Estimates for ideal, clean interfaces

## film of niobium diselenide (0001) [P63/mmc] on YGa2(0001) [P6/mmm]
ML-r²SCAN+rVV10 results
work of separation: 2.73 J/m²

## Pm-3m VTc(111) on F-43m GaP(111)B
ML-r²SCAN+rVV10 results
remark: this method failed a lab check: work of separation
work of separation: 3.87 J/m²